Within ML-r2SCAN with HSE06 band edges, carbon replacing arsenic in Ta₄Co₅As₅ (space group I-4, no. 82) (remark: further charges may be stable) is found to have a transition level above valence band (+1/0) of 0.73 eV.
Hafnium replacing magnesium in Mg₆TiO₈ (space group Fm-3m, no. 225) was studied in ML-DD-RSH-CAM (remark: further charges may be stable), where its transition level above valence band (+1/0) equals 6.03 eV.